Formula	Symmetry	Case	Functional	Migration barrier [eV]
Mo<sub>4</sub>SeS<sub>7</sub>	P6<sub>3</sub>mc, #186	migration of the molybdenum vacancy, ion charge: 2, path: the easiest	ML-r²SCAN+rVV10 on a learned potential's paths	2.13
AsPO5	C2/c	As migration by the interstitial mechanism, charge: 2, path: the easiest	ML-HSE06 on a learned potential's paths	1.05
Ni<sub>8</sub>Sc<sub>5</sub>Y<sub>3</sub>	Pm-3m, #221	Ni<sub>i</sub> migration, path: the easiest	ML-r²SCAN on a learned potential's paths	0.43
WCu<sub>2</sub>MgSrO<sub>6</sub>	I4<sub>1</sub>/amd, #141	Cu<sub>i</sub> migration, ion charge: 1, path: the easiest	ML-r²SCAN on a learned potential's paths	0.14
La<sub>2</sub>S<sub>3</sub>	C2/m, #12	migration of the sulfur vacancy, ion charge: -2, path: the easiest	ML-r²SCAN+rVV10 on a learned potential's paths	1.01
Nb<sub>2</sub>Ba<sub>2</sub>TeO<sub>10</sub>	Pbca, #61	Ba<sub>i</sub> migration, ion charge: 2, path: the easiest	ML-HSE06 on a learned potential's paths	1.23
Bi<sub>2</sub>Se<sub>3</sub>	R-3m, #166	Se<sub>i</sub> migration, path: the easiest	ML-r²SCAN+rVV10 on a learned potential's paths	0.66
Eu<sub>3</sub>WO<sub>9</sub>B	P6<sub>3</sub>, #173	migration of the boron vacancy, ion charge: 3, path: the easiest	ML-r²SCAN on a learned potential's paths	2.01